WN₂ (Pbcn) by ML-HSE06 → estimated band gap 1.31 eV